AuTaO4 (C2/c) was studied in ML-DFT (r2SCAN), where its electronic band gap at the r2SCAN level without SOC equals 1.9 eV.

Within ML-DFT (r2SCAN), Ca3AlSb3 (P21/c) is found to have an electronic band gap at the r2SCAN level without SOC of 0.8 eV.